A fitted model's guesses for known or invented materials (not simulated directly):

We ran ML-r2SCAN+rVV10 with HSE06 band edges on ML WSSe (Se side down) supported on thallium(10-10) (remark: this method failed a lab check) and found that its n-type Schottky barrier is 0.6 eV.